# Output of a DFT surrogate for possibly hypothetical materials

## HfTiPbN (space group P-6m2)
ML-r2SCAN results
ωp: 5.08 eV

## CdZnSe2 (space group Cm, No. 8), gold substitutional on zinc (Au_Zn), at the chemical potential limit most favorable to the defect
ML-r2SCAN+rVV10 with HSE06 band edges results
remark: further charges may be stable
formation energy (EF = Eg/2): 0.99 eV

## GeS (001) (Pnma)/GaAs (100) (F-43m) stack, coincidence cell 2
ML-r2SCAN+rVV10 results
remark: this method failed a lab check
separation work: 0.65 J/m2

## InGa3P4 (space group P-43m, No. 215), silicon substitutional on gallium (Si_Ga)
ML-r2SCAN with HSE06 band edges results
remark: further charges may be stable
E(+/0) - E_VBM: 2.06 eV

## InSb/In0.5Al0.5As on InP(110)
ML-HSE06+SOC results
remark: this method failed a lab check
VBO (InSb − In0.5Al0.5As): 1.49 eV

## Mn2TeS (space group I-42d, No. 122), evaluated at temperature T = 300 K
ML-r2SCAN+rVV10 results
lattice thermal conductivity κ_pure of isotopically pure material: 5.0 W/(m·K)

## Zr3Ir/In2AsP (001) interface
ML-r2SCAN with HSE06 band edges results
remark: this method failed a lab check
electron barrier height: -0.13 eV

## Tc on amorphous Al2O3
ML-r2SCAN results
remark: a learned potential made the glass; this method failed a lab check
effective gate work function φm,eff: 4.22 eV

## K4Al6O12Te (space group I-43m, No. 217)
ML-DD-RSH-CAM with spin-orbit coupling results
estimated band-gap energy: 5.64 eV

## FrK8CuS2O11 (space group P-1, No. 2)
ML-DD-RSH-CAM with spin-orbit coupling results
estimated band-gap energy: 6.36 eV

## amorphous Si0.5Ta0.26Y0.24O1.22N0.52
ML-r2SCAN results
remark: a learned potential made the glass
energy of formation: -2.51 eV per atom

## IrZn2Sb (space group P3121), (01-12) surface
ML-r2SCAN+rVV10 results
surface energy per unit area: 1.17 J/m2